Estimates, from a fitted model

Table. ML-estimated fundamental band gap [electron volts].
KDyW2O6, 0.90
ZnSO3, 5.38
Na2SeTeO6, 4.00
KNi2(PO3)5, 4.91
CsCu, 2.35
Cu0.68Ga0.384Ge0.35In0.256S2, 2.06
KYZnSe3, 2.54
AlBr2.85I0.15, 4.93
Cs2ZnSe2, 3.50
BaAg2Sn0.9Si0.1Se4, 1.43
AgScP0.8As1.2S6, 1.93
Ca(BrO3)2, 5.44
Ba3Sn2.35Bi0.65S8 (Pnma), 1.76
VCo7SbO12, 2.04
KGa5S6, 2.84
Na4Zr3Se14, 1.76
InAs0.34P0.66, 1.05
C0.7Ir0.3S2, 2.25
Sn0.98Ge0.02O2 (P42/mnm), 3.77
Ba3Nd4Er2O12, 4.75
CsPbBr0.26Cl2.74, 2.88
Cs2Li2TiS4, 3.09
Si2SnN4, 3.38
LiMnB14, 1.49
AgGa0.2In0.8Se2, 1.38
K0.04Tl0.96ReO4, 3.39
AlSn2Bi3Se8, 0.67
Cs2SnI4.05Cl1.95, 1.69
BaCo2O6, 0.96
Cd4Sb1.84Ti0.16I3, 1.83
In2GaAg3Se6, 1.44
Li6MgO4, 6.78